This document contains no calculations or measurements, only machine-learned estimates of what each named method would give. Some random noise has been added.

The entry for a pair of adjacent defects in SiGe comprising the Na_Ge substitutional defect and substitutional Ga on the Si site (remark: all defects neutral) records the ML-predicted HSE06 defect-pair binding energy as about 1.18 eV.
Note on a defect pair in LaAlO3 (R-3c) with the Ti interstitial next to Nb substituting for La: neutral-state binding energy with ML-predicted HSE06 is 4.4 eV.
As for one As atom in place of a host Se atom adjacent to substitutional La on the Mo site in monolayer MoSe2, the neutral-pair binding energy (positive when the pair is more stable than its separate neutral parts) with ML-predicted HSE06 comes out at 0.7 eV.
Entry for Rh(111) in contact with rock salt-type MgO(110) across an interface containing 0.20 ML of H (remark: not checked against measurements): ML-predicted r2SCAN relaxed interfacial work of separation = about 1.6 J/m².
For the segregation energy (best interface site versus semiconductor bulk, negative values favour pile-up) of the Rh2Si/Si(110) interface with one In atom in place of a host Si atom (remark: an idealized interface), ML-predicted r2SCAN yields about -1.43 eV.
In the case of the Sc interstitial at the interface of V5Si3 on Ge(001) (remark: an idealized interface), the dopant segregation energy from ML-predicted r2SCAN is -3.52 eV.
The ML-predicted HSE06 value of the neutral binding energy (referenced to the two isolated neutral defects, positive if pairing is favoured) for substitutional Pd on the Zr site and the Ru_i defect on neighbouring sites in ZrO2 (P21/c) is about 4.8 eV.
With exchange and correlation described by ML-predicted r2SCAN, the bulk-to-interface transfer energy (dopant energy at the best interface site minus that in the semiconductor) for a single Zn atom replacing Si at the buried interface of Pd2As-covered Si(001) (remark: an idealized interface) is -2.1 eV.
Turning to the Ge4V complex in Si after capturing an interstitial Cu atom, the ML-predicted HSE06 sequential binding energy (energy with which the preformed neutral cluster holds one further neutral interstitial) amounts to about 3.47 eV.
Here the binding energy (cost of moving the two defects far apart, all species neutral) for the nearest-neighbour pair of a vacancy left by a missing As atom and In on the Ga sublattice in zinc-blende GaAs is given by ML-predicted HSE06 as about 1.0 eV.
For interstitial Ti located at the Si(110)/Sn boundary (remark: an idealized interface), the best-site segregation energy at the ML-predicted r2SCAN level of theory is about -1.8 eV.
Within the ML-predicted HSE06 approximation, the binding energy (cost of moving the two defects far apart, all species neutral) for Ta on the Sn sublattice immediately neighbouring Sb occupying one O site in SnO2 (P42/mnm) takes the value about 0.2 eV.
The segregation energy (dopant energy at the best interface site minus that inside the semiconductor) that ML-predicted r2SCAN assigns to an interstitial B atom at an interface site in the amorphous TiO2/Si(001) stack (remark: an idealized interface; a learned potential made the glass) is about -2.9 eV.
